# ML estimates (not first-principles results)

crystal  space group  functional  optical anisotropy Δn in the long-wavelength limit
phase II PCl5  -  ML-r2SCAN+rVV10 shifted to the HSE06 gap  0.0223
Ni6Al2O9  P-31m  ML-r2SCAN+U shifted to the HSE06 gap  0.0084
MgSeCl  Pmmn  ML-r2SCAN+rVV10 shifted to the HSE06 gap  0.40
Ba2TmSbO6  C2/c  ML-r2SCAN shifted to the HSE06 gap  0.0071
Rb3Cd2CaF9  P-3m1  ML-r2SCAN+U shifted to the HSE06 gap  0.0010
ZnNpCl6  R-3  ML-r2SCAN+rVV10 shifted to the HSE06 gap  0.0257
Tl2ScInCl6  R3  ML-r2SCAN+rVV10 shifted to the HSE06 gap  0.029
CuMoAsO6  P42nm  ML-r2SCAN+U shifted to the HSE06 gap  0.213